Pm-3m Ni3Ge(100) on P213 RuGe(100) by ML-r²SCAN+rVV10 (remark: this method failed a lab check) => work of separation (WoS) 4.42 J m⁻²
CdS0.1875Te0.8125/MgTe on MgTe(001) by ML-HSE06 + SOC (remark: this method failed a lab check) => barrier height for electrons going from the first layer to the second layer 1.28 eV
AlSb/AlAs, (110) orientation, at the in-plane lattice constant of MgSe by ML-HSE06 + SOC (remark: this method failed a lab check) => barrier height for electrons going from the first layer to the second layer -0.10 eV
Ta2C on β-Ga2O3(001) by ML-r2SCAN => areal energy density of the interface -0.13 J m⁻²
Li9Ta3Se4S8 in P-43m, cubic by ML-r2SCAN => ε_∞ 3.24
non-crystalline Se52Te35Ge13 by ML-r2SCAN (remark: a learned potential made the glass) => static dielectric constant 16.5
amorphous Ta64P36 oxynitride with 32% N by ML-r²SCAN+rVV10 (remark: a learned potential made the glass) => Young's modulus 107 GPa
In0.25Ga0.75As0.125Sb0.875/AlGaSb (Al content 12.5%), (001) orientation, at the in-plane lattice constant of GaSb by ML-HSE06 + SOC (remark: this method failed a lab check) => barrier height for holes going from the first layer to the second layer 0.05 eV
NdRh2Ge2 in I4/mmm, tetragonal by ML-r2SCAN => E_f -0.97 eV atom⁻¹
Re2N in Pbcn, orthorhombic, (0 0 1) surface plane by ML-r2SCAN => work function Φ 5.21 eV
La2MnAl3 in P6_3/mmc, hexagonal, (0001) surface plane by an ML model of the study of adsorption in HSE06 (starting from r²SCAN's structures) => HSE06 adsorption energy of F -2.31 eV
a-Si–Y–O–N (30.4 at.% Si, 4.9 at.% Y, 57.5 at.% O and 7.1 at.% N) by ML-r²SCAN+rVV10 (remark: a learned potential made the glass) => Young's modulus 85 GPa
WV4S8 in P63/mmc by ML-r2SCAN => incompressibility 82 GPa
non-crystalline Si0.88Al0.12O0.22N1.15 by ML-r2SCAN (remark: a learned potential made the glass) => static dielectric constant 8.3
Sr4Nb6Ni5As5 in P4/nmm, tetragonal by ML-r2SCAN => E_f -0.67 eV atom⁻¹
ordered Mg0.25Hg0.25Zn0.5S in I-42m, tetragonal, substitutional Co on the Zn site by ML-r²SCAN with HSE06 band edges (remark: further charges may be stable) => trap level E_t − E_v (0/-) 2.73 eV